Learned estimates of DFT results:

Task: estimate the ML-DFT (r2SCAN) result for non-crystalline titanium strontium oxide (Sr/(Ti+Sr) = 0.25) (remark: a learned potential made the glass).
Answer: DC dielectric constant 23.7

Task: estimate the ML-DFT (r2SCAN) result for non-crystalline niobium lead oxide (Nb0.85Pb0.15O2.275) (remark: a learned potential made the glass).
Answer: DC dielectric constant 24.1

Q: What does ML-DFT (r2SCAN) give for non-crystalline bismuth tantalum oxide (Bi0.79Ta0.21O1.71) (remark: a learned potential made the glass)?
A: The DC dielectric constant is 27.8.

Task: estimate the ML-DFT (r2SCAN) result for non-crystalline yttrium niobium germanium zirconium oxide (Nb/(Y+Nb+Ge+Zr) = 0.27, Ge/(Y+Nb+Ge+Zr) = 0.18, Zr/(Y+Nb+Ge+Zr) = 0.05) (remark: a learned potential made the glass).
Answer: DC dielectric constant 18.4

Q: What does ML-DFT (r2SCAN) give for non-crystalline zinc aluminum indium oxide (Al/(Zn+Al+In) = 0.33, In/(Zn+Al+In) = 0.3) (remark: a learned potential made the glass)?
A: The DC dielectric constant is 12.2.

Task: estimate the ML-DFT (r2SCAN) result for non-crystalline LaLuON (33.7 at.% La, 7.9 at.% Lu, 50.2 at.% O and 8.2 at.% N) (remark: a learned potential made the glass).
Answer: DC dielectric constant 25.0

Q: What does ML-DFT (r2SCAN) give for non-crystalline boron aluminum zinc oxide (Al/(B+Al+Zn) = 0.28, Zn/(B+Al+Zn) = 0.09) (remark: a learned potential made the glass)?
A: The DC dielectric constant is 5.35.

Q: What does ML-DFT (r2SCAN) give for amorphous Ti76Si13Ge11 oxide (remark: a learned potential made the glass)?
A: The DC dielectric constant is 19.8.

Task: estimate the ML-DFT (r2SCAN) result for non-crystalline SiSnON (25.2 at.% Si, 13.6 at.% Sn, 28.1 at.% O and 33 at.% N) (remark: a learned potential made the glass).
Answer: DC dielectric constant 12.2

Q: What does ML-DFT (r2SCAN) give for non-crystalline lanthanum tin silicon indium oxide (Sn/(La+Sn+Si+In) = 0.33, Si/(La+Sn+Si+In) = 0.2, In/(La+Sn+Si+In) = 0.12) (remark: a learned potential made the glass)?
A: The DC dielectric constant is 15.9.

Task: estimate the ML-DFT (r2SCAN) result for non-crystalline Sb-S-Ca-Ge (31 at.% S, 16 at.% Ca and 15 at.% Ge, balance Sb) (remark: a learned potential made the glass).
Answer: DC dielectric constant 24.9

Task: estimate the ML-DFT (r2SCAN) result for non-crystalline zirconium yttrium lanthanum hafnium oxide (Y/(Zr+Y+La+Hf) = 0.24, La/(Zr+Y+La+Hf) = 0.19, Hf/(Zr+Y+La+Hf) = 0.18) (remark: a learned potential made the glass).
Answer: DC dielectric constant 22.3

Task: estimate the ML-DFT (r2SCAN) result for non-crystalline aluminum phosphorus lead oxide (P/(Al+P+Pb) = 0.27, Pb/(Al+P+Pb) = 0.21) (remark: a learned potential made the glass).
Answer: DC dielectric constant 8.8

Task: estimate the ML-DFT (r2SCAN) result for non-crystalline titanium zinc oxide (Zn/(Ti+Zn) = 0.45) (remark: a learned potential made the glass).
Answer: DC dielectric constant 23.8

Task: estimate the ML-DFT (r2SCAN) result for non-crystalline aluminum zirconium lutetium silicon oxide (Zr/(Al+Zr+Lu+Si) = 0.25, Lu/(Al+Zr+Lu+Si) = 0.22, Si/(Al+Zr+Lu+Si) = 0.06) (remark: a learned potential made the glass).
Answer: DC dielectric constant 13.0

Task: estimate the ML-DFT (r2SCAN) result for amorphous La44B23Ni20Sc13 oxide (remark: a learned potential made the glass).
Answer: DC dielectric constant 18.4

Q: What does ML-DFT (r2SCAN) give for non-crystalline As-Se-In (42 at.% Se and 9 at.% In, balance As) (remark: a learned potential made the glass)?
A: The DC dielectric constant is 15.0.

Q: What does ML-DFT (r2SCAN) give for non-crystalline P-Ti-Se (37 at.% Ti and 22 at.% Se, balance P) (remark: a learned potential made the glass)?
A: The DC dielectric constant is 20.6.

Q: What does ML-DFT (r2SCAN) give for non-crystalline hafnium silicon tantalum oxide (Hf0.84Si0.09Ta0.07O2.035) (remark: a learned potential made the glass)?
A: The DC dielectric constant is 17.4.

Task: estimate the ML-DFT (r2SCAN) result for non-crystalline Se-S-Ge (29 at.% S and 27 at.% Ge, balance Se) (remark: a learned potential made the glass).
Answer: DC dielectric constant 6.67

Q: What does ML-DFT (r2SCAN) give for amorphous Ta50As31Sr13Ti6 oxide (remark: a learned potential made the glass)?
A: The DC dielectric constant is 14.7.

Q: What does ML-DFT (r2SCAN) give for non-crystalline tantalum boron oxide (Ta0.82B0.18O2.32) (remark: a learned potential made the glass)?
A: The DC dielectric constant is 16.2.

Task: estimate the ML-DFT (r2SCAN) result for non-crystalline ZrHfON (22.7 at.% Zr, 15.8 at.% Hf, 30.8 at.% O and 30.8 at.% N) (remark: a learned potential made the glass).
Answer: DC dielectric constant 28.0

Q: What does ML-DFT (r2SCAN) give for non-crystalline TiHfON (22.1 at.% Ti, 15.4 at.% Hf, 37.5 at.% O and 25 at.% N) (remark: a learned potential made the glass)?
A: The DC dielectric constant is 30.0.